Machine-learning estimates, not calculations

compound, symmetry, case, theory, migration barrier [eV]
cubic CdTe (cadmium telluride), F-43m, "Zr_{i} migration, zinc-blende, charge state +1", estimated r2SCAN meta-GGA, 1.03
cubic MgO (magnesia), Fm-3m, "Sb_{i} migration, rock-salt, charge state +3", surrogate r2SCAN meta-GGA, 2.18